{"formula": "stack with a mixed oxide of aluminum (75%) and polonium (25%) between amorphous SiO2 and amorphous HfO2", "xc": "ML-r2SCAN", "remark": "a learned potential made the glass; this method failed a lab check; the HfO2 is largely crystalline", "shift in threshold voltage [V]": -0.397}
{"formula": "amorphous SiO2/HfO2 with an oxide layer of 75% Sn and 25% Ce", "xc": "ML-r2SCAN", "remark": "a learned potential made the glass; this method failed a lab check; the HfO2 is largely crystalline", "shift in threshold voltage [V]": -0.168}
{"formula": "stack with a mixed oxide of vanadium (50%) and protactinium (50%) between amorphous SiO2 and amorphous HfO2", "xc": "ML-r2SCAN", "remark": "a learned potential made the glass; this method failed a lab check; the HfO2 is largely crystalline", "shift in threshold voltage [V]": -0.261}
{"formula": "stack with a mixed oxide of promethium (75%) and uranium (25%) between amorphous SiO2 and amorphous HfO2", "xc": "ML-r2SCAN", "remark": "a learned potential made the glass; this method failed a lab check; the HfO2 is largely crystalline", "shift in threshold voltage [V]": -0.365}
{"formula": "stack with a mixed oxide of vanadium (75%) and tin (25%) between amorphous SiO2 and amorphous HfO2", "xc": "ML-r2SCAN", "remark": "a learned potential made the glass; this method failed a lab check; the HfO2 is largely crystalline", "shift in threshold voltage [V]": -0.178}
{"formula": "stack with a mixed oxide of lead (50%) and tin (50%) between amorphous SiO2 and amorphous HfO2", "xc": "ML-r2SCAN", "remark": "a learned potential made the glass; this method failed a lab check; the HfO2 is largely crystalline", "shift in threshold voltage [V]": -0.517}
{"formula": "stack with a mixed oxide of zirconium (75%) and calcium (25%) between amorphous SiO2 and amorphous HfO2", "xc": "ML-r2SCAN", "remark": "a learned potential made the glass; this method failed a lab check; the HfO2 is largely crystalline", "shift in threshold voltage [V]": -0.299}
{"formula": "amorphous SiO2/HfO2 with a mixed-oxide dipole layer (50% Al, 50% Sc, 10.9×10¹⁴ cations/cm²)", "xc": "ML-r2SCAN", "remark": "a learned potential made the glass; this method failed a lab check; the HfO2 is largely crystalline", "shift in threshold voltage [V]": -0.018}
{"formula": "amorphous SiO2/HfO2 with an oxide layer of 75% In and 25% C", "xc": "ML-r2SCAN", "remark": "a learned potential made the glass; this method failed a lab check; the HfO2 is largely crystalline", "shift in threshold voltage [V]": -0.155}
{"formula": "a-SiO2/RbO_x/a-HfO2", "xc": "ML-r2SCAN", "remark": "a learned potential made the glass; this method failed a lab check; the HfO2 is largely crystalline", "shift in threshold voltage [V]": -2.192}
{"formula": "stack with a mixed oxide of germanium (75%) and niobium (25%) between amorphous SiO2 and amorphous HfO2", "xc": "ML-r2SCAN", "remark": "a learned potential made the glass; this method failed a lab check; the HfO2 is largely crystalline", "shift in threshold voltage [V]": -0.105}
{"formula": "stack with a mixed oxide of bismuth (50%) and phosphorus (50%) between amorphous SiO2 and amorphous HfO2", "xc": "ML-r2SCAN", "remark": "a learned potential made the glass; this method failed a lab check; the HfO2 is largely crystalline", "shift in threshold voltage [V]": -0.684}
{"formula": "stack with a mixed oxide of lithium (75%) and molybdenum (25%) between amorphous SiO2 and amorphous HfO2", "xc": "ML-r2SCAN", "remark": "a learned potential made the glass; this method failed a lab check; the HfO2 is largely crystalline", "shift in threshold voltage [V]": -0.866}
{"formula": "amorphous SiO2/HfO2 stack with a layer of gallium oxide at a cation areal density of 3.6×10¹⁴ cm⁻²", "xc": "ML-r2SCAN", "remark": "a learned potential made the glass; this method failed a lab check; the HfO2 is largely crystalline", "shift in threshold voltage [V]": 0.134}
{"formula": "amorphous SiO2/HfO2 with an oxide layer of 75% Ba and 25% Ho", "xc": "ML-r2SCAN", "remark": "a learned potential made the glass; this method failed a lab check; the HfO2 is largely crystalline", "shift in threshold voltage [V]": -1.149}
{"formula": "stack with a mixed oxide of niobium (75%) and sodium (25%) between amorphous SiO2 and amorphous HfO2", "xc": "ML-r2SCAN", "remark": "a learned potential made the glass; this method failed a lab check; the HfO2 is largely crystalline", "shift in threshold voltage [V]": -0.650}
{"formula": "stack with a mixed oxide of neodymium (75%) and beryllium (25%) between amorphous SiO2 and amorphous HfO2", "xc": "ML-r2SCAN", "remark": "a learned potential made the glass; this method failed a lab check; the HfO2 is largely crystalline", "shift in threshold voltage [V]": -0.463}
{"formula": "stack with a mixed oxide of zirconium (75%) and thallium (25%) between amorphous SiO2 and amorphous HfO2", "xc": "ML-r2SCAN", "remark": "a learned potential made the glass; this method failed a lab check; the HfO2 is largely crystalline", "shift in threshold voltage [V]": -0.354}
{"formula": "stack with a mixed oxide of actinium (75%) and mercury (25%) between amorphous SiO2 and amorphous HfO2", "xc": "ML-r2SCAN", "remark": "a learned potential made the glass; this method failed a lab check; the HfO2 is largely crystalline", "shift in threshold voltage [V]": -0.781}
{"formula": "stack with a mixed oxide of bismuth (50%) and lanthanum (50%) between amorphous SiO2 and amorphous HfO2", "xc": "ML-r2SCAN", "remark": "a learned potential made the glass; this method failed a lab check; the HfO2 is largely crystalline", "shift in threshold voltage [V]": -0.713}
{"formula": "stack with a mixed oxide of neodymium (75%) and tantalum (25%) between amorphous SiO2 and amorphous HfO2", "xc": "ML-r2SCAN", "remark": "a learned potential made the glass; this method failed a lab check; the HfO2 is largely crystalline", "shift in threshold voltage [V]": -0.426}
{"formula": "stack with a mixed oxide of dysprosium (75%) and polonium (25%) between amorphous SiO2 and amorphous HfO2", "xc": "ML-r2SCAN", "remark": "a learned potential made the glass; this method failed a lab check; the HfO2 is largely crystalline", "shift in threshold voltage [V]": -0.684}
{"formula": "stack with a mixed oxide of barium (75%) and tin (25%) between amorphous SiO2 and amorphous HfO2", "xc": "ML-r2SCAN", "remark": "a learned potential made the glass; this method failed a lab check; the HfO2 is largely crystalline", "shift in threshold voltage [V]": -1.099}
{"formula": "stack with a mixed oxide of lead (50%) and titanium (50%) between amorphous SiO2 and amorphous HfO2", "xc": "ML-r2SCAN", "remark": "a learned potential made the glass; this method failed a lab check; the HfO2 is largely crystalline", "shift in threshold voltage [V]": -0.487}